{"formula": "ZrNi on Si(110), with segregated Ir", "xc": "ML-r²SCAN", "energy per unit interface area [J m⁻²]": -0.59}